# Surrogate-model predictions for real and hypothetical materials (not simulated directly)

ML-r2SCAN+U run on manganese yttrium oxide Mn₂YO₆ (space group P3̄1m, No. 162) finished: plasma frequency = 1.03 eV
ML-r2SCAN meta-GGA run on intermetallic Ti₄WIn₃ (space group P4/mmm, No. 123) finished: plasma frequency = 2.53 eV
ML-r2SCAN, from the Fermi surface run on Ni2Ru (space group C2/m) finished: mean plasma frequency = 4.37 eV
ML-r2SCAN meta-GGA run on barium cobalt nitride Ba₆Co₂N (space group Fm3̄m, No. 225) finished: plasma frequency = 1.90 eV
ML-r2SCAN, from the Fermi surface run on intermetallic HoAu₃ (space group Pmmn, No. 59) finished: mean plasma frequency = 4.90 eV
ML-r2SCAN meta-GGA run on LaMgPd3WAu (space group Cmcm) finished: plasma frequency = 3.49 eV
ML-r2SCAN meta-GGA run on IrNi6Ge (space group Fmmm) finished: plasma frequency = 3.70 eV
ML-r2SCAN meta-GGA run on intermetallic Y₂WHf₃ (space group Fmmm, No. 69) finished: plasma frequency = 2.86 eV